A fitted model's guesses for possibly hypothetical materials

amorphous Al79Zr15Si6 oxynitride with 20% N / ML-r2SCAN+rVV10 (remark: a learned potential made the glass) / elastic modulus 163 GPa
Rh₂Ge on CdZnTe₂ (110) / ML-r²SCAN / specific interfacial energy 0.93 J/m²
1L-HfSe₂ contacted by Ta₂Se / ML-r2SCAN+rVV10 with HSE06 band edges (remark: this method failed a lab check) / Ec − EF at the interface 0.18 eV
Ag₂ZnO₄ [Fddd] / ML-r²SCAN / shear elastic modulus 24.1 GPa
Ag₂GeS₃ [Cmc2₁], V_Ag⁰, silver chemical potential at its upper limit / ML-r2SCAN+rVV10 / E_form 0.78 eV
AlGa₂CoAu₂(10-10) surface [P6/mmm] / ML-r2SCAN+rVV10 / work function 4.56 eV
monolayer MoS2 on ZrSiSe / ML-r2SCAN+rVV10 with HSE06 band edges (remark: this method failed a lab check) / Ec − EF at the interface 0.81 eV
Cs₂SO₄ (caesium sulphate) [Pnma], T/K = 300 / ML-r²SCAN / phonon thermal conductivity of the isotopically pure crystal 0.61 W/(m·K)
Sc₆Pt₅Os(010) surface [Cmmm] / ML-r²SCAN / adsorption energy E_ads of C at the r2SCAN level 2.32 eV
Pr3Pt8Ga3 [Immm] / ML-r²SCAN (remark: 4f levels left out) / estimated band gap 0.00 eV
Te2H7Cl2AlNO2 [C2/c] / ML-r2SCAN+U+rVV10 / me* 1.00 m_0
Ba2Hg(BO3)2 [Pbcn] / ML-r²SCAN / shear elastic modulus 20.9 GPa
Mg₂Sc₂Al₂Ag₄Ge₃O₁₆(001) surface [P1] / ML-RPBE / RPBE Ead(CO) -0.70 eV
1L-HfSe₂ contacted by TaC (100) / ML-r2SCAN+rVV10 / unrelaxed interfacial cleavage energy 0.92 J/m²
Ti₀.₇₇Si₀.₂₃OxNy glass (N/(N+O) = 0.5) / ML-r2SCAN+rVV10 (remark: a learned potential made the glass) / energy of formation from the elements -2.28 eV per atom
Fr₂RbMg₃NbTe₇ [I-42m] / ML-r2SCAN+rVV10 / me* 1.41 m_0
Na₄Zr₂ZnP₂O₁₄ [P-1] / ML-r²SCAN / hole effective mass mh* 8.2 m_0
Sr4NiO5 [Pbca] / ML-r2SCAN+U, with HSE06's ε∞ / static k value 14.9
Al₀.₈₉Zn₀.₁₁O₁.₄₄₅ glass / ML-r²SCAN (remark: a learned potential made the glass) / total dielectric constant (electronic + ionic) 8.9
Pb₀.₇₉Bi₀.₂₁O₁.₁₀₅ glass / ML-r2SCAN+rVV10 (remark: a learned potential made the glass) / energy of formation from the elements -1.23 eV per atom
amorphous Si40Al32Ca20B8 oxide / ML-r2SCAN+rVV10 (remark: a learned potential made the glass) / volumetric mass density 2.61 g/cm3
AlNb₃O₆ [P6₃mc] / ML-r²SCAN / estimated band gap 1.14 eV
Mg4HfN4 [C2/c] / ML-r²SCAN / shear elastic modulus 63 GPa
Tl₃Ca₂PaS₆ [C2/m] / ML-HSE / estimated band gap 2.46 eV